Estimated by a model fitted to DFT

- AuCu3-type TmIn3 (110) on an orthorhombic HfSi2 (010) substrate: estimated r2SCAN+rVV10 interfacial work of separation 2.27 J/m2
- hexagonal Ta2AlC (0001) on a rhombohedral AgInO2 (01-12) substrate: estimated r2SCAN+rVV10 (remark: this method failed a lab check: work of separation) interfacial work of separation 3.19 J/m2
- defect chalcopyrite ZnIn2Se4 (100) on a tetragonal MgSiAs2 (001) substrate: estimated r2SCAN+rVV10 interfacial work of separation 1.03 J/m2
- A15 Nb3Au (110) on a body-centered tetragonal In (101) substrate: estimated r2SCAN+rVV10 interfacial work of separation 3.03 J/m2
- rock salt-structured LiCl (001)–Cu (001) interface: estimated r2SCAN+rVV10 (remark: this method failed a lab check: a work of adhesion's change between two substrates) interfacial work of separation 0.41 J/m2
- Ta-terminated aluminium diboride-structured TaB2 (0001)–Li (110) interface: estimated r2SCAN+rVV10 (remark: this method has passed no lab check, and failed one on pairs that react) interfacial work of separation 2.42 J/m2
- Pb(001) on Ti5Si3(10−10) (Mn5Si3 structure): estimated r2SCAN+rVV10 (remark: this method has passed no lab check, and failed one on pairs that react) interfacial work of separation 1.5 J/m2
- monoclinic MoO2 (100) on a perovskite YScO3 (110) substrate: estimated r2SCAN+rVV10 (remark: this method failed a lab check: work of separation) interfacial work of separation 2.14 J/m2